Surrogate-model predictions for possibly hypothetical materials (not simulated directly).

When Cr1 Ga30 Mn1 O32 [P4/mmm] is calculated with ML-r²SCAN+U, the separation of the two highest valence bands in the VBM spin channel is 0.149 eV.
We ran ML-r²SCAN+U+rVV10 on Br6 Ce1 Ni1 [P-31m] and found that its separation of the two highest valence bands in the VBM spin channel is 0.018 eV.
We ran ML-r²SCAN+U+rVV10 on Br9 K3 Mo2 [P63/mmc] and found that its separation of the two highest valence bands in the VBM spin channel is 0.004 eV.
When Br14 C14 Mn1 N10 [P1] is calculated with ML-r²SCAN+rVV10, the separation of the two highest valence bands in the VBM spin channel is 0.103 eV.